Estimated by a model fitted to DFT

1. tetragonal indium bismuthide (001) on cubic copper tantalum sulfide (100): surrogate r²SCAN+rVV10 (remark: this method failed a lab check: work of separation) work of separation per unit area 0.55 J/m^2
2. fcc platinum(111) on rhombohedral iron borate (0001): surrogate r²SCAN+rVV10 (remark: this method failed a lab check: work of separation) work of separation per unit area 1.05 J/m^2
3. I4/mcm Mo5Si3(110) on Fm-3m SrO(100): surrogate r²SCAN+rVV10 (remark: this method failed a lab check: work of separation) work of separation per unit area 1.09 J/m^2
4. P63/m Ti3Se4(10-10) on I4/mmm Li2CN2(101): surrogate r²SCAN+rVV10 (remark: this method failed a lab check: work of separation) work of separation per unit area 0.97 J/m^2
5. tetragonal Cr5B3(101) on tetragonal PZT 50/50 (100) [perovskite (110)]: surrogate r²SCAN+rVV10 (remark: this method failed a lab check: work of separation) work of separation per unit area 2.98 J/m^2
6. P-6m2 MoP(0001) on Imm2 Cu2GeTe3(010): surrogate r²SCAN+rVV10 work of separation per unit area 2.69 J/m^2
7. hexagonal Hf5Ge3(10-10) on tetragonal calcium hydride chloride (001): surrogate r²SCAN+rVV10 (remark: this method failed a lab check: work of separation) work of separation per unit area 0.61 J/m^2
8. Pm-3n Nb3Au(100) on Pm-3m AuZn(100): surrogate r²SCAN+rVV10 work of separation per unit area 3.46 J/m^2
9. Fm-3m Cu(110) on Fm-3m GeTe(110): surrogate r²SCAN+rVV10 (remark: this method failed a lab check: work of separation) work of separation per unit area 1.81 J/m^2
10. Fddd TiSi2(001) on R-3m GeSb2Te4(0001): surrogate r²SCAN+rVV10 (remark: this method failed a lab check: work of separation) work of separation per unit area 1.22 J/m^2
11. tetragonal dihafnium silicide (101) on cubic sodium bromide (100): surrogate r²SCAN+rVV10 (remark: this method failed a lab check: work of separation) work of separation per unit area 0.69 J/m^2
12. Pm-3m TmMg(110) on P63/mmc MnBi(10-10): surrogate r²SCAN+rVV10 work of separation per unit area 1.8 J/m^2
13. fcc platinum(100) on hexagonal Ta2AlC(0001): surrogate r²SCAN+rVV10 work of separation per unit area 7 J/m^2
14. Pnma Cr3C(011) on Pm-3m Fe4N(100): surrogate r²SCAN+rVV10 work of separation per unit area 5.51 J/m^2
15. hexagonal titanium monoselenide (10-10) on cubic LaPt2(100): surrogate r²SCAN+rVV10 work of separation per unit area 1.69 J/m^2
16. orthorhombic Nb2B3(111) on tetragonal Nb5Se4(100): surrogate r²SCAN+rVV10 work of separation per unit area 1.74 J/m^2